formula & space group & system & method & result \\
\hline
Zn2InMn & I4/mmm, #139 & - & ML-r2SCAN & lowest plasma frequency 5.84 eV \\
CoPSe & Pmn21 & - & ML-r2SCAN & vibrational free energy (298 K) 20 meV/atom \\
Ga12CuSr4 & Im-3m, #229 & - & ML-r2SCAN & elastic constant (C44) 37.6 GPa \\
BaGe2S5 & Fd-3m, #227 & - & ML-HSE06+D3 & volume 25.3 Å³/atom \\
Co9Ca10 & P21/c, #14 & - & ML-r2SCAN+U+rVV10 & net magnetic moment 0.560 μB/atom \\
Zn4RhSr & Pmma, #51 & - & ML-r2SCAN & width of hyperbolic range 0.000 eV \\
B10H10Br2Cl6N2Sn & P21/c, #14 & - & ML-r2SCAN+rVV10 & formation energy with spin-orbit coupling -0.55 eV/atom \\
Ga2Pt3S2 & R-3m, #166 & - & ML-r2SCAN & reflectance (650 nm) 48.5 % \\
Sr2Al2SnHg3Te2Se8 & P2 & - & ML-r2SCAN+rVV10 & cohesive energy with spin-orbit coupling 3.27 eV/atom \\
Mn2Ru & Im-3m, #229 & - & ML-r2SCAN & unscreened plasma energy of free electrons 3.67 eV \\
calcium & Fm-3m, #225 & neutral Ca vacancy, Ca-rich chemical potentials & ML-r2SCAN & unrelaxed formation energy 1.30 eV \\
V6Ge9Se4S17 & P3 & - & ML-r2SCAN+rVV10 & net magnetic moment 0.001 μB/atom \\